ML-r²SCAN+U shifted to the HSE06 gap gives Mg2Mn3O24P6Ti (P1, no. 1) a direct optical absorption onset E_onset at 10 μm⁻¹ of 2.7 eV.
ML-r²SCAN shifted to the HSE06 gap gives MoN4Sr3 (C2/c, no. 15) a direct optical absorption onset E_onset at 10 μm⁻¹ of 3.6 eV.
ML-r²SCAN shifted to the HSE06 gap gives Y6Zn3S8O4 (P4/m) a direct optical absorption onset E_onset at 10 μm⁻¹ of 4.1 eV.
ML-r²SCAN shifted to the HSE06 gap gives Pd2S3Tl (P-3m1, no. 164) a direct optical absorption onset E_onset at 10 μm⁻¹ of 1.4 eV.
ML-r²SCAN shifted to the HSE06 gap gives CsF5Ir (Pnma, no. 62) a direct optical absorption onset E_onset at 10 μm⁻¹ of 3.8 eV.
ML-r²SCAN+rVV10 shifted to the HSE06 gap gives SrTb2O(AcO3)2 (P63/m) a direct optical absorption onset E_onset at 10 μm⁻¹ of 6.0 eV.
ML-r²SCAN shifted to the HSE06 gap gives PbSiO3 (lead(II) metasilicate) (R-3, no. 148) a direct optical absorption onset E_onset at 10 μm⁻¹ of 5.0 eV.
ML-r²SCAN+rVV10 shifted to the HSE06 gap predicts that CaClH8O3PSe6 (C2/c, no. 15) has a direct optical absorption onset E_onset at 10 μm⁻¹ of 3.3 eV.
ML-r²SCAN shifted to the HSE06 gap gives double perovskite La2O6PtZn a direct optical absorption onset E_onset at 10 μm⁻¹ of 4.1 eV.
ML-r²SCAN+rVV10 shifted to the HSE06 gap gives Cr4H12O4Se18 (P-1, no. 2) a direct optical absorption onset E_onset at 10 μm⁻¹ of 2.1 eV.
ML-r²SCAN shifted to the HSE06 gap gives AlFeIrZr (F-43m, no. 216) a direct optical absorption onset E_onset at 10 μm⁻¹ of 1.5 eV.
ML-r²SCAN+rVV10 shifted to the HSE06 gap gives Br20Hf4I4KRb7 (Pna2_1, no. 33) a direct optical absorption onset E_onset at 10 μm⁻¹ of 4.0 eV.
ML-r²SCAN+U+rVV10 shifted to the HSE06 gap predicts that Cl35Cs6Rb9W5 (P2_1, no. 4) has a direct optical absorption onset E_onset at 10 μm⁻¹ of 3.0 eV.
ML-r²SCAN shifted to the HSE06 gap predicts that Ba3SrTa8Bi8S36 (P63/mmc) has a direct optical absorption onset E_onset at 10 μm⁻¹ of 2.4 eV.
ML-r²SCAN+rVV10 shifted to the HSE06 gap predicts that CdIr2S4 (Fd-3m, no. 227) has a direct optical absorption onset E_onset at 10 μm⁻¹ of 2.7 eV.
ML-r²SCAN+rVV10 shifted to the HSE06 gap predicts that Br3C4CuFP (P-1, no. 2) has a direct optical absorption onset E_onset at 10 μm⁻¹ of 3.6 eV.
ML-r²SCAN+U+rVV10 shifted to the HSE06 gap gives K2TlV2Ge2Cl14 (P-1) a direct optical absorption onset E_onset at 10 μm⁻¹ of 1.7 eV.
ML-r²SCAN+rVV10 shifted to the HSE06 gap gives CsNa2Sb (Pmm2, no. 25) a direct optical absorption onset E_onset at 10 μm⁻¹ of 2.1 eV.
ML-r²SCAN shifted to the HSE06 gap gives O8PdS2Sr (C2/m, no. 12) a direct optical absorption onset E_onset at 10 μm⁻¹ of 4.8 eV.
ML-r²SCAN shifted to the HSE06 gap predicts that Al2As4Ba3O16 (P-1, no. 2) has a direct optical absorption onset E_onset at 10 μm⁻¹ of 7.0 eV.
ML-r²SCAN shifted to the HSE06 gap predicts that NaVO3 (sodium vanadium trioxide) (Pm-3m, no. 221) has a direct optical absorption onset E_onset at 10 μm⁻¹ of 3.0 eV.
ML-r²SCAN+rVV10 shifted to the HSE06 gap gives H10C22SO6F12 (P21) a direct optical absorption onset E_onset at 10 μm⁻¹ of 4.7 eV.
ML-r²SCAN shifted to the HSE06 gap predicts that Pb6GeTeO10 (C2221) has a direct optical absorption onset E_onset at 10 μm⁻¹ of 4.0 eV.
ML-r²SCAN shifted to the HSE06 gap predicts that βII-lithium zinc orthosilicate has a direct optical absorption onset E_onset at 10 μm⁻¹ of 7.1 eV.
ML-r²SCAN+rVV10 shifted to the HSE06 gap predicts that AgInSe4Sn (I-4, no. 82) has a direct optical absorption onset E_onset at 10 μm⁻¹ of 2.5 eV.
ML-r²SCAN shifted to the HSE06 gap gives C2CuO6Rb2 (C2/m, no. 12) a direct optical absorption onset E_onset at 10 μm⁻¹ of 3.8 eV.
ML-r²SCAN+rVV10 shifted to the HSE06 gap predicts that KMg8P6Rb (Pnma, no. 62) has a direct optical absorption onset E_onset at 10 μm⁻¹ of 3.2 eV.
ML-r²SCAN shifted to the HSE06 gap gives As15O48Sb15Y2 (P1, no. 1) a direct optical absorption onset E_onset at 10 μm⁻¹ of 4.3 eV.
ML-r²SCAN+rVV10 shifted to the HSE06 gap gives Cl8Sr2U (C2/m, no. 12) a direct optical absorption onset E_onset at 10 μm⁻¹ of 5.4 eV.
ML-r²SCAN+rVV10 shifted to the HSE06 gap gives Ag2AsSe3 (P21/c) a direct optical absorption onset E_onset at 10 μm⁻¹ of 2.0 eV.
ML-r²SCAN+rVV10 shifted to the HSE06 gap predicts that Ba9Hg2Rb12S11Te6 (P2/m, no. 10) has a direct optical absorption onset E_onset at 10 μm⁻¹ of 3.1 eV.
ML-r²SCAN+rVV10 shifted to the HSE06 gap gives BaPaRbS4 (I4mm, no. 107) a direct optical absorption onset E_onset at 10 μm⁻¹ of 3.1 eV.